Estimated by a model fitted to DFT

fluorite CaF2, mobile interstitial Sn, q = 0
functional: ML-estimated HSE06
diffusion barrier: 0.77 eV